## Ti2CCl2/monolayer MoSe2 junction
ML-r2SCAN+rVV10 with HSE06 band edges results
remark: this method failed a lab check
electron Schottky barrier: 0.92 eV